Estimates, from a fitted model

Columns: ML-estimated cell parameter c [angstroms]; ML-estimated average atomic volume [Å³]
hexagonal Au1 Fe1 P1 (P6̄2m): 5.45 14.19
trigonal Al1 Na1 O8 W2 (P3̄m1): 6.71 13.83
tetragonal Pd8 S1 Y2 (P4/mmm): 9.49 16.40